ML estimates for real and hypothetical materials.

With ML-r²SCAN, we obtain for Al7Ga16Ag16Sn (space group P3m1) a dip position in the reflection spectrum of 555 nm. Calculations on Mg2Ti3Pt23 (space group P4/mmm) with ML-r²SCAN yield a dip position in the reflection spectrum of 577 nm. With ML-r²SCAN, we obtain for HfCdCr4 (space group F-43m) a dip position in the reflection spectrum of 441 nm. Calculations on La4ZnRu (space group P21/c) with ML-r²SCAN yield a dip position in the reflection spectrum of 463 nm.